These calculated values have been blurred a little, so none is exact

1. wurtzite GaN, Al on Ga's site next to O on N's site: approximate HSE06 binding energy (positive if they attract) (between neutral defects) 0.06 eV
2. monoclinic ZrO2 in P21/c, Ga on Zr's site next to Ta on Zr's site: approximate HSE06 (remark: some electrons of Ga_Zr–Ta_Zr(-3) may be the host's own) binding energy for Ga_Zr(-1) + Ta_Zr(0) + 2 e⁻ → Ga_Zr–Ta_Zr(-3) -0.18 eV
3. bixbyite Y2O3, Ge_Y-Si_Y pair: approximate HSE06 charge-conserving binding energy for Ge_Y(-1) + Si_Y(+1) → Ge_Y–Si_Y(0) 1.09 eV
4. diamond cubic Si in Fd-3m, Sn on Si's site next to a vacancy of Si: approximate HSE06 complex binding energy for total charge 0 1.09 eV
5. beta-Si3N4, C on N's site next to a vacancy of N: approximate HSE06 binding energy (positive if they attract) (between neutral defects) 2.07 eV
6. α-Al2O3, Cl-on-O substitution adjacent to a single Mg atom replacing Al: approximate HSE06 +2/0 level relative to the VBM 0.57 eV